Surrogate-model predictions (not first-principles results).

We ran ML-DD-RSH-CAM on K on Ba's site in RbBa2(BO3)Br2 [R32] (remark: further charges may be stable) and found that its ε(-/0) − E_v is 2.28 eV.

We ran ML-HSE06 on LT-magnesium nickel hydride and found that its estimated bandgap energy is 2.30 eV.

When Na8Sc8Nb7AsS32 [Pm, No. 6] is calculated with ML-HSEsol, the formation energy per atom is -1.52 eV atom⁻¹.

We ran ML-r2SCAN on Ti2Mo13 [Fm-3m] and found that its bare plasma frequency ω_pl is 6.19 eV.

We ran ML-HSE06 on amorphous 81.7SiO2·13La2O3·5.3Al2O3 (remark: a learned potential made the glass) and found that its estimated electronic band gap taking tail states into account is 5.77 eV.

We ran ML-r2SCAN+rVV10 on Cu2TaS4 [I-42m] (remark: without LO-TO splitting) and found that its maximum zone-center phonon frequency (no LO-TO splitting) is 429 cm^-1.

We ran ML-PBEsol on Mg5Au4Bi [P4/mmm] and found that its K_0 is 74 GPa.

We ran ML-r2SCAN with HSE06 band edges on an YCu2/gallium arsenide (100) Schottky contact (remark: this method failed a lab check) and found that its electron injection barrier is 0.29 eV.

We ran ML-r2SCAN+rVV10 with HSE06 band edges on PdCoO2 (0001) (R-3m) deposited on AlGaN2 (100) (Pmc21) [wurtzite (11-20)] (remark: this method failed a lab check) and found that its electron injection barrier is 2.29 eV.

When Sr4OF6 [Pmmn, No. 59] is calculated with ML-HSE06, the optical permittivity ε_opt is 2.23.

We ran ML-r2SCAN on CuBe2FeTe4 [I-4, No. 82] and found that its r2SCAN-calculated ε_inf is 10.7.

When calcium strontium orthosilicate [P21/m, No. 11] is calculated with ML-r2SCAN+U, the elastic shear modulus is 31.8 GPa.

When rhodium (111) in contact with magnesium silicon nitride (100) (β-NaFeO2 type) is calculated with ML-r2SCAN+rVV10 with HSE06 band edges, the electron injection barrier is 3.46 eV.

When zirconium ditelluride/monolayer palladium diselenide is calculated with ML-r2SCAN+rVV10, the work of separation without relaxation is 0.26 J m⁻².

We ran ML-r2SCAN on amorphous Al0.67Si0.21Sc0.12O0.977N0.419 (remark: a learned potential made the glass) and found that its static relative permittivity is 9.8.

We ran ML-HSE06+SOC on the Si1−xGex (x = 0.875)–In0.375Al0.625As0.25P0.75 heterointerface, strained to Ge (110) (remark: this method failed a lab check) and found that its conduction band offset E_c(In0.375Al0.625As0.25P0.75) − E_c(Si0.125Ge0.875) is 0.09 eV.

When amorphous Hf0.51Si0.18Zr0.16Al0.15O0.963N0.642 is calculated with ML-r2SCAN+rVV10 (remark: a learned potential made the glass), the Young's modulus is 155 GPa.

We ran ML-HSE06+SOC on the InxAl1−xAs (x = 0.4375)–Zn0.5Mg0.5Se0.5Te0.5 heterointerface, strained to InAs0.625Sb0.375 (001) (remark: this method failed a lab check) and found that its valence band offset E_v(In0.4375Al0.5625As) − E_v(Zn0.5Mg0.5Se0.5Te0.5) is 0.59 eV.

When ordered Hf0.75Zr0.25C [Cmmm, No. 65] is calculated with ML-r2SCAN, the bare plasma frequency ω_pl is 3.44 eV.

When LaGdBeSi2Rh4 [Cmcm, No. 63] is calculated with ML-r2SCAN, the bare plasma frequency ω_pl is 3.18 eV.

We ran an ML model of a dielectric-dependent hybrid+SOC on the β-(InxGa1−x)2O3 (x = 0.125)–β-(AlxGa1−x)2O3 (x = 0.375) heterointerface, strained to β-In0.25Ga1.75O3 (010) (remark: this method failed a lab check) and found that its valence band offset E_v(β-In0.25Ga1.75O3) − E_v(β-Al0.75Ga1.25O3) is -0.08 eV.

When BaGe2NbN5 [Pnnm] is calculated with ML-r2SCAN, the r2SCAN-calculated ε_inf is 6.10.

When SrPS4 [P-1] is calculated with ML-r2SCAN and r2SCAN+rVV10, the optical permittivity ε_opt is 4.46.

We ran ML-r2SCAN on an amorphous SiO2/HfO2 stack with an oxide layer whose cations are 50% lanthanum and 50% protactinium (remark: a learned potential made the glass; this method failed a lab check; the HfO2 is largely crystalline) and found that its V_t shift is -0.347 V.

We ran an ML model of the study of adsorption in HSE06 (starting from r2SCAN's structures) on the (201) face of CeIn2Bi [P4/mmm, No. 123] and found that its E_ads of NH3 (HSE06) is -0.75 eV.

When a neutral I vacancy in Tl6PbI8 [R-3] (I-rich) is calculated with ML-r2SCAN+rVV10, the E_form is 2.70 eV.

We ran ML-r2SCAN on amorphous Ga31Ge17Te52 (remark: a learned potential made the glass) and found that its static relative permittivity is 17.7.

When the (01-11) surface of Co8Mn [P3121] is calculated with ML-r2SCAN+rVV10, the surface energy per unit area is 2.78 J m⁻².

We ran ML-r2SCAN on UO2(ClO3)2 [P21/c, No. 14] (remark: without LO-TO splitting) and found that its maximum zone-center phonon frequency (no LO-TO splitting) is 1228 cm^-1.

We ran ML-r2SCAN on Rb3Y4Cu6O4I13 [Pmma, No. 51] and found that its estimated bandgap energy is 2.30 eV.

When the (11-21) surface of Ni9CdInSnN3 [P3m1] is calculated with ML-r2SCAN, the surface energy per unit area is 1.32 J m⁻².

When Bi3Mo4O12 [P1] is calculated with ML-r2SCAN+U, the elastic shear modulus is 59 GPa.